Surrogate-model predictions

crystal & functional & remark & work of separation [J/m²] \\
\hline
P6/mmm TaB2(10-11) on P63/mmc Zr(10-11) & surrogate r2SCAN+rVV10 & - & 4.18 \\
CuAu(101) on IrSi(011) (MnP structure) & surrogate r2SCAN+rVV10 & this method has passed no lab check, and failed one on pairs that react & 2.57 \\
tetragonal WSi$_2$(001)/cubic InAs(100) & surrogate r2SCAN+rVV10 & this method failed a lab check: work of separation & 1.77 \\
Ir(001) on Al-ended V2AlC(0001) (211 MAX structure) & surrogate r2SCAN+rVV10 & this method has passed no lab check, and failed one on pairs that react & 5.46 \\
chalcopyrite AgGaTe$_2$(110)/orthorhombic Rb$_2$PtS$_2$(001) & surrogate r2SCAN+rVV10 & - & 0.32 \\
cubic Ni$_3$Ge(110)/α-GaF$_3$(10$\bar{1}$4) & surrogate r2SCAN+rVV10 & this method failed a lab check: work of separation & 1.2 \\
cubic Ir(110)/fcc Cu(110) & surrogate r2SCAN+rVV10 & - & 4.19 \\
MgCu2-type ScNi$_2$(111)/hexagonal NbAu$_2$(10$\bar{1}$0) & surrogate r2SCAN+rVV10 & - & 4.54 \\